* KMgNiAtPd6 (P312): ML-r²SCAN+U distance to the next valence band of its spin 0.030 eV
* CsUH2Br8 (P-1): ML-r²SCAN+rVV10 distance to the next valence band of its spin 0.306 eV
* CaCu4O5 (Pmmn): ML-r²SCAN+U distance to the next valence band of its spin 0.002 eV
* GaNiCl2F (P4/mmm): ML-r²SCAN+U distance to the next valence band of its spin 0.276 eV
* K2Mn(SO4)F3 (Pbcn): ML-r²SCAN+U+rVV10 distance to the next valence band of its spin 0.003 eV
* Cs2AgRuF6 (Fm-3m): ML-r2SCAN distance to the next valence band of its spin 0.000 eV
* AlTiV(PO4)3 (Cc): ML-r²SCAN+U distance to the next valence band of its spin 0.005 eV
* Na3CaEu2BiTe2 (Amm2): ML-r²SCAN+rVV10 distance to the next valence band of its spin 0.005 eV